Machine-learning estimates for possibly hypothetical materials (not first-principles results):

Within ML-r²SCAN+rVV10, hexagonal Zr(0001) grown on hexagonal Ti₂AlC(0001) (remark: this method failed a lab check) is found to have a work of separation (WoS) of 4.02 J m-2.

Within ML-r2SCAN, Fe₃PtAl₄(110) in P4/mmm is found to have a surface energy per unit area of 1.80 J m-2.

The point defect C_{N} in Tb₃ONSe₂ in C2/m was studied in ML-HSE06 (remark: further charges may be stable; 4f levels left out), where its (1+/0) thermodynamic transition level above the valence band edge equals 0.87 eV.

Ru in dilute solid solution in face-centered cubic platinum was studied in ML-r2SCAN, where its solution enthalpy referenced to the pure solute element equals -0.08 eV.

Within ML-r²SCAN with HSE06 band edges, the point defect Pt_{Al} in CuAl₃PtS₅ in P1 (at the defect's most favorable μ limit) (remark: further charges may be stable) is found to have a defect formation energy E^f for a mid-gap Fermi level of 2.32 eV.

Within ML-r2SCAN, SrMn₂PdIrB₄(301̄) in P2 is found to have an E_vac − EF of 3.69 eV.

Within ML-r²SCAN and r²SCAN+rVV10, FeOCl-type hafnium nitride chloride is found to have an optical dielectric constant of 4.75.

Sr₂YCoO₅(0001) in P3 was studied in an ML model of the study of adsorption in HSE06+D4 (starting from r²SCAN+rVV10's structures), where its ΔE_O* (HSE06+D4) equals 2.25 eV.

bilayer VRuTe₄ was studied in ML-r²SCAN+rVV10 (remark: this method failed a lab check), where its reversible work of separation per unit interface area equals 0.383 J m-2.

Rb₂RuBr₂F₄ in Fmmm was studied in ML-HSE06, where its estimated band gap equals 2.17 eV.

Ag4ZrSe4 in I-42m was studied in ML-r²SCAN+rVV10, where its electron effective mass m* equals 0.30 m_0.

Within ML-r²SCAN with HSE06 band edges, the GaN(0001)/MgGa₂ interface (remark: this method failed a lab check) is found to have an electron barrier height of 1.15 eV.

Within ML-r²SCAN with hybrid band edges, the amorphous Si₀.₉Ga₀.₁O₁.₄₂N₀.₃₅–InP interface (remark: a learned potential made the glass; this method failed a lab check) is found to have an Ec(Si₀.₉Ga₀.₁O₁.₄₂N₀.₃₅) - Ec(InP) of 3.73 eV.

Within ML-r²SCAN+rVV10 with HSE06 band edges, Bi(0001) on top of CaO(001) (rock salt type) is found to have an electron barrier height of 3.65 eV.

A dilute Zr solute in In in I4/mmm was studied in ML-r2SCAN, where its solution enthalpy referenced to the pure solute element equals -0.50 eV.

Within ML-r²SCAN+rVV10 with HSE06 band edges, BiOCl monolayer supported on Tl(0001) (remark: this method failed a lab check) is found to have an electron barrier height of -0.42 eV.

Within ML-r2SCAN, the (211) surface of SRh4Ge2 in Pnma is found to have an E_vac − EF of 4.79 eV.

Within ML-HSE06+SOC, the junction between In₀.₄₃₇₅Al₀.₅₆₂₅As₀.₇₅Sb₀.₂₅ and AlAs₁₋ₓSbₓ (x = 0.875) (substrate: GaSb(001)) (remark: this method failed a lab check) is found to have an Ec(AlAs₀.₁₂₅Sb₀.₈₇₅) - Ec(In₀.₄₃₇₅Al₀.₅₆₂₅As₀.₇₅Sb₀.₂₅) of 0.62 eV.

Within ML-r2SCAN, glassy Fe–W–P (48 at.% Fe, 16 at.% W and 36 at.% P) (remark: a learned potential made the glass) is found to have a gravimetric density of 8.88 g cm⁻³.

the junction between β-Al₁.₂₅In₀.₅Ga₀.₂₅O₃ and β-(InₓGa₁₋ₓ)₂O₃ (x = 0.125) (substrate: β-Al₁.₅In₀.₂₅Ga₀.₂₅O₃(2̄01)) was studied in an ML model of a dielectric-dependent hybrid+SOC (remark: this method failed a lab check), where its Ev(β-Al₁.₂₅In₀.₅Ga₀.₂₅O₃) - Ev(β-In₀.₂₅Ga₁.₇₅O₃) equals -0.04 eV.

NaNbS3/LaAl0.5Sc0.5O3 on LaAl0.25Sc0.75O3(001) was studied in an ML model of a dielectric-dependent hybrid+SOC (remark: this method failed a lab check), where its Ec(LaAl₀.₅Sc₀.₅O₃) - Ec(NaNbS₃) equals 2.98 eV.

Within ML-HSE06, BeAsBi in P4₁2₁2 is found to have an estimated band gap of 0.79 eV.

Within ML-r²SCAN+rVV10, bilayer TaCoS₄ (remark: this method failed a lab check) is found to have a reversible work of separation per unit interface area of 0.335 J m-2.

titanium silicon zirconium oxide glass (Si/(Ti+Si+Zr) = 0.36, Zr/(Ti+Si+Zr) = 0.11) was studied in ML-r2SCAN (remark: a learned potential made the glass), where its static dielectric constant equals 13.5.